Estimates, from a fitted model

For each compound: ML-estimated refraction index; ML-estimated high-frequency dielectric constant; ML-estimated polycrystalline bulk modulus [GPa]
KLiYb2F8 (Cmcm) | 1.42, 2.06, 61
Br3 Rb1 Zn1 | 1.72, 2.98, 13.5
PbS0.3O0.7 | 2.96, 7.3, 21.6
Al2 Eu3 Nd2 S4 Se6 | 2.59, 6.7, 58
K0.25Li0.75ReO4 | 1.74, 3.04, 22.9
Ge1 K2 O3 | 1.60, 2.58, 47.4
Cl1 K6 Li1 O7 | 1.52, 2.32, 31.5
Ca0.196Pb0.004Ni0.2Co0.2Cu0.2Zn0.2O | 2.28, 5.0, 122